# Approximate values from a learned model

formula & symmetry & method & shear modulus [GPa] \\
\hline
Nb$_3$SbTe$_2$ & P3m1, No. 156 & ML-r2SCAN+rVV10 & 43.8 \\
ScNiAsO & P4/nmm, No. 129 & ML-DFT (r2SCAN) & 36.0 \\
Sc2Pt2Ag & P4/mbm & ML-DFT (r2SCAN) & 38.7 \\
HfTiBiP & P$\bar{3}$m1, No. 164 & ML-DFT (r2SCAN) & 67 \\